Estimates, from a fitted model

# ML-estimated electrical resistivity ρ [μΩ cm]; ML-estimated Debye temperature [kelvins]; ML-estimated volume per atom [Å³]; ML-estimated thermal conductivity k [W/mK]
full-Heusler YPd<sub>2</sub>Bi: 66 173 20.0 12.3
Nb<sub>2</sub>NPt: 66 363 13.55 17.5
AlFeRu<sub>2</sub>: 44.0 413 13.31 24.6
RbAlGe: 166 231 28.5 3.28
Ti2Mo3C: 47.2 430 14.10 23.1
HoSi2Ti2 (No. 139): 57 431 17.77 18.6
Zn23C6: 49.8 318 13.97 15.1
BaFeCoAs<sub>2</sub>: 123 294 20.3 2.47
Tm<sub>4</sub>ZrCuSb<sub>14</sub>Rh<sub>24</sub>: 134 271 17.41 4.83
Pb<sub>3</sub>RbP: 104 125 32.4 6.4
BaCo<sub>2</sub>Sn<sub>9</sub>: 71 220 24.2 10.4
CuCo2Se4: 272 254 17.50 3.75
TaS: 45.1 357 15.57 25.2
VTe4 (P4/mcc): 139 160 28.1 2.82
Hf<sub>4</sub>Ni<sub>2</sub>O: 212 237 15.68 2.89
Ir<sub>5</sub>Si<sub>3</sub>: 58 309 13.58 16.2
ZnRhO<sub>2</sub>: 21.5 391 11.33 34.2
Ni3Ge0.15Sn1.85S2: 44.3 289 16.22 17.9
Gd<sub>4</sub>Re<sub>6</sub>O<sub>19</sub>: 287 408 12.29 3.85
Cr<sub>2</sub>AlPt<sub>2</sub> (No. 65): 81 328 14.39 9.4
ZrNiTe<sub>5</sub>: 57 176 27.1 13.9
CaTa6: 57 226 19.71 15.8
PrNi<sub>2</sub>B<sub>2</sub>N: 37.4 467 11.36 24.5
Rh<sub>0.84</sub>Pb<sub>2.16</sub>: 77 158 23.5 10.3